Output of a DFT surrogate for possibly hypothetical materials (not calculations)

Task: estimate the ML-r²SCAN+rVV10 result for Ba<sub>2</sub>S<sub>2</sub>Se<sub>2</sub>Ti (space group P2<sub>1</sub>/m) (T/K = 300).
Answer: isotopically pure lattice thermal conductivity 0.89 W/(m K)

Task: estimate the ML-r2SCAN meta-GGA result for Ag<sub>2</sub>CdSeSiTe<sub>3</sub> (space group Cm) (T/K = 300).
Answer: isotopically pure lattice thermal conductivity 0.64 W/(m K)